Compound, Symmetry, System, Method, Result
Y2NBr2Cl, C2/m, at 300 K, ML-r2SCAN+rVV10, phonon frequency below which 50% of the heat is carried 45 1/cm
Ca2HfSe4, Pbam, -, ML-r2SCAN+rVV10, electron effective mass m_e* along the c direction 0.4 m_0
LaAgSeS, R-3m, -, ML-DD-r2SCANH with spin-orbit coupling, "smallest vertical gap relative to the band gap E_g, both from DD-r2SCANH 0.02 eV"
Cu4Si6Ni4Te5, P3m1, -, ML-DFT (r2SCAN), D_calc 6.0 g/cm^3
CeTeSe, Immm, -, ML-r2SCAN+rVV10, largest local spin moment inside an integration sphere 0.9 μ_B
AgIn6Ga5, C2/m, -, ML-DFT (r2SCAN), "resistivity × MFP, worst axis 14 ×10⁻¹⁶ Ω m²"
Y2RuAuGa4, Amm2, -, ML-DFT (r2SCAN), LSPR quality factor −ε′/ε″ (λ = 633 nm) 0.0
KNaMgSnSe4, Cm, -, ML-r2SCAN+rVV10 shifted to the HSE06 gap, birefringence at 589 nm 0.15
CdAlAsSe, Pmn21, -, ML-DFT (r2SCAN), phonon contribution to the Helmholtz free energy (T = 100 K) 28 meV atom⁻¹
Ca2ZnAs2, Cmc2_1, -, ML-r2SCAN+rVV10, C12 37 GPa
Sr2SnS4, Cmmm, -, ML-r2SCAN+rVV10 shifted to the HSE06 gap, direct optical absorption coefficient α at λ = 589 nm 0 per μm
Ge3H9Al3SO14P3, Cc, -, ML-r2SCAN+rVV10, energy separation ΔE to the next valence band 0.03 eV